Compound	Symmetry	Case	Method	Remark	Result
two-layer TaI2Se2 slab	-	-	ML-r2SCAN+rVV10	this method failed a lab check	work of separation 0.245 J m-2
ZnAlPS	Pca21	-	ML-HSEsol	-	estimated bandgap energy 3.27 eV
Be6Ba3As2P4	C2/c	-	ML-r2SCAN+rVV10	-	effective mass of a hole (m*h) 0.44 mₑ
Ba2W(1 1 0)	Immm	-	ML-RPBE	-	RPBE adsorption energy of CH3 0.55 eV
β-Al1.25In0.25Ga0.5O3/β-(AlxIn1−x)2O3 (x = 0.75) interface grown on β-Al1.5In0.5O3(010)	-	-	an ML model of a dielectric-dependent hybrid + spin-orbit coupling	this method failed a lab check	electron barrier from β-Al1.25In0.25Ga0.5O3 into β-Al1.5In0.5O3 0.07 eV
Au3Al–a-Al2O3 interface, with 4.5 O/nm² at the interface	-	-	ML-DFT (r2SCAN)	a learned potential made the glass	unrelaxed work of separation 3.53 J m-2
Cd2HgS3	Cc	mercury-site lithium	ML-r2SCAN+rVV10 with HSE06 band edges	further charges may be stable	(−/0) thermodynamic transition level above the valence band edge 0.04 eV
Ga13Co6Ir4Au	P-31m	-	ML-DFT (r2SCAN)	-	bare plasma frequency ωpl 3.80 eV
Mo3FeCa2O12	C2/c	-	ML-hybrid DFT (HSE06)	-	estimated bandgap energy 2.30 eV
GaN	C2	interstitial N	ML-DD-RSH-CAM	further charges may be stable	(−/0) thermodynamic transition level above the valence band edge 2.89 eV
amorphous Si41Hf20Te39	-	-	ML-r2SCAN+rVV10	a learned potential made the glass	formation energy per atom (E_form) -0.22 eV per atom
non-crystalline Hf26.5Zr6.2Si5.8O30.8N30.8	-	-	ML-DFT (r2SCAN)	a learned potential made the glass	dielectric constant κ (static) 22.8
Mg2Pa6AlIn4Ag9	Cmmm	-	ML-DFT (r2SCAN)	-	G 34.4 GPa
non-crystalline Hf18.1Ta13.1O68.8	-	-	ML-DFT (r2SCAN)	a learned potential made the glass	dielectric constant κ (static) 18.8
Au3Co2Ga3	P2/m	-	ML-DFT (r2SCAN)	-	estimated bandgap energy 0.00 eV
Fe7U3Y7Te7O50	P1	-	ML-HSE06, on the structure from r2SCAN+U	-	electronic part of the relative permittivity (εel) 4.20